# Predictions of a model fitted to DFT for materials that may not exist (not simulated directly)

an ML model of a dielectric-dependent hybrid + SOC run on KNb0.5Sb0.5O3/LaGaO3 interface on a (001) SrTiO3 substrate (remark: this method failed a lab check) finished: CBO (LaGaO3 − KNb0.5Sb0.5O3) = 1.23 eV
ML-DFT (PBEsol) run on Ba6GeP2 (C2/m) finished: electrical resistivity at 300 K = 113 uOhm cm
ML-r2SCAN meta-GGA run on crystalline MoW on amorphous HfO2 with 4.5 O/nm² between them (remark: a learned potential made the glass) finished: rigid work of separation = 2.99 J m-2
ML-r2SCAN+rVV10 run on PtH in bilayer form (remark: this method failed a lab check) finished: work of separation W_sep = 0.507 J m-2
ML-r2SCAN meta-GGA run on (11-1) MgIr2Sc2 surface (C2/c) finished: work function Φ = 3.54 eV
ML-r2SCAN meta-GGA run on LiMgZr (P1), (10-1) surface finished: work function Φ = 3.27 eV
ML-r2SCAN meta-GGA run on crystalline Au3MgC4 on amorphous Al2O3 (remark: a learned potential made the glass) finished: rigid work of separation = 1.55 J m-2
ML-r2SCAN+rVV10 run on ZrW2N4 (Pnnm), (101) surface finished: surface energy γ = 2.80 J m-2
ML-r2SCAN with HSE06 band edges run on Mo2Fr2O7 (P-1), Va_Fr defect (remark: further charges may be stable) finished: (-/0) charge transition level above the VBM = 1.51 eV
ML-r2SCAN+rVV10 with HSE06 band edges run on BiGaO3 (001)/InAs (100) heterointerface finished: VBO (BiGaO3 − InAs) = -2.14 eV
ML-r2SCAN meta-GGA run on VNbTaO6 (P-31c), Ta–Nb exchange defect, charge: 0 finished: formation energy of a close antisite pair = -0.18 eV
ML-r2SCAN+rVV10 run on hexagonal MoTe2 (0001)/MoSe2 (0001) interface (remark: this method failed a lab check) finished: W_sep = 0.33 J m-2
ML-r2SCAN meta-GGA run on (10-1) Sn5ZnY2CaBa3O18 surface (P21/m) finished: ionization potential = 5.13 eV
ML-r2SCAN+rVV10 run on Sb (0001)/1L-α-In2Se3 (octahedral In down) contact finished: unrelaxed W_sep = 0.29 J m-2
ML-r2SCAN meta-GGA run on Be3Tl on an a-Al2O3 substrate, interfacial oxygen 4.5 nm⁻² (remark: a learned potential made the glass; this method failed a lab check) finished: WF_eff = 3.75 eV
ML-RPBE run on Ta26TiCr3Hg6 (F-43m), (111) surface finished: RPBE adsorption energy of H = -0.93 eV